Estimates, from a fitted model

# ML-estimated forbidden gap [electron volts]; ML-estimated hardness [GPa]; ML-estimated shear modulus G [gigapascals]
La2Ni0.99Cu0.01O4.13: 3.72, 6.8, 65
Ba5Fe5B3O9F16: 2.99, 3.87, 28.0
Yb0.83Eu0.17In2As2: 0.22, 3.32, 30.9
Ga4Hg2PbS9: 2.62, 2.27, 20.6
barium aluminum niobate (Fm-3m): 3.86, 13.3, 101
Cu1.85Zn0.66Cd0.44Si0.05Sn0.95S4.1: 1.48, 2.97, 27.3
TlYTe2: 1.03, 1.36, 19.7
In1.84Ga0.16HgSe4: 1.43, 1.54, 16.8